Surrogate-model predictions

P63/mmc ScAl3C3(0001) on P42/mnm TiO2(110) | surrogate r²SCAN+rVV10 | work per unit area to separate the interface into two free surfaces 2.11 J/m^2
MgAl$_2$C$_2$(10$\bar{1}$1) on top of ZnSiO$_3$(110) | surrogate r²SCAN+rVV10 | work per unit area to separate the interface into two free surfaces 1.6 J/m^2
NiS(11$\bar{2}$0) on top of TiO$_2$(112) [I4$_1$/amd] | surrogate r²SCAN+rVV10 (remark: this method failed a lab check: work of separation) | work per unit area to separate the interface into two free surfaces 0.33 J/m^2
R-3 MgTiO3(0001) on Pnnm RuP2(010) | surrogate r²SCAN+rVV10 | work per unit area to separate the interface into two free surfaces 0.51 J/m^2